{"compound": "HfTa3Au4In4", "space_group": "P-43m", "system": "(310) surface", "method": "ML-r2SCAN meta-GGA", "γ_surf [J/m^2]": 1.6}